LiCo2O5 is known to have a room-temperature ML-estimated high-frequency dielectric constant of 11.5.
> what's the room-temperature ML-estimated coefficient of thermal conductivity of BeSnAs2?
16.3 W/(m K)
Right, the ML-estimated coefficient of thermal conductivity of Ca2NbN3 is 0.65 W/(m K).
TaHS2 (#31) is described by an ML-estimated thermal conductivity of 0.79 W/m·K.
The room-temperature ML-estimated enthalpy of formation of Ta5Ir3 comes to -0.37 eV/atom.
Here we consider CsZrF5, which has an ML-estimated volume per atom of 18.9 Å³.
In contrast, Ga1.2As0.8S0.3 has an ML-estimated mean atomic volume of 22 Å³.
RT ML-estimated volume per atom of EuIr2: 18.1 Å³ per atom